# Approximate values from a learned model for known or invented materials (not simulated directly)

Formula & Space group & Method & Drude plasma frequency [eV] \\
\hline
Y2CrGa2C4 & Pmmn & ML-r²SCAN & 2.33 \\
CaMg2Si2 & P4/mmm & ML-r²SCAN & 3.35 \\
CaV₂Si₃ & Cmcm & ML-r²SCAN & 2.14 \\
SrP₂Ga₂Al & Cmcm & ML-r²SCAN & 3.39 \\